Estimated by a model fitted to DFT

Formula & Theory & Remark & Work of separation [J/m²] \\
\hline
cubic NiAl(110)/orthorhombic P(010) stack & ML-predicted r2SCAN+rVV10 & this method failed a lab check: work of separation & 1.03 \\
orthorhombic ZrSi(001)/triclinic HfZrO4(101) [baddeleyite (-101)] stack & ML-predicted r2SCAN+rVV10 & this method failed a lab check: work of separation & 1.84 \\
hexagonal Ti(10-11)/rhombohedral InBO3(10-14) stack & ML-predicted r2SCAN+rVV10 & this method failed a lab check: work of separation & 3.33 \\
cubic CdS(110)/tetragonal AlInP2(112) [zincblende (110)] stack & ML-predicted r2SCAN+rVV10 & - & 1.64 \\